Surrogate-model predictions

{"formula": "P63/mmc Na3As(10-10) on Pnma BaI2(001)", "xc": "surrogate r2SCAN+rVV10", "work of separation [J/m²]": 0.48}
{"formula": "I41/amd Sn(100) on Pm-3m SrHg(100)", "xc": "surrogate r2SCAN+rVV10", "work of separation [J/m²]": 1.54}
{"formula": "Pd₂B(010) on a FeAl₃Si₂(100) substrate", "xc": "surrogate r2SCAN+rVV10", "work of separation [J/m²]": 3.07}
{"formula": "6H SiC(0001)B on a CaH₂(001) substrate", "xc": "surrogate r2SCAN+rVV10", "work of separation [J/m²]": 1.99}
{"formula": "SrPd₂(100) on a MnPt(001) substrate", "xc": "surrogate r2SCAN+rVV10", "work of separation [J/m²]": 3.13}
{"formula": "Mg₂Si(111) on a cubic ZnS(111)A substrate", "xc": "surrogate r2SCAN+rVV10", "work of separation [J/m²]": 1.07}
{"formula": "Co₂MnSi(211) on an Ag₃Sn(021) substrate", "xc": "surrogate r2SCAN+rVV10", "work of separation [J/m²]": 2.51}
{"formula": "VTc(100) on a Sc₃InN(110) substrate", "xc": "surrogate r2SCAN+rVV10", "work of separation [J/m²]": 2.92}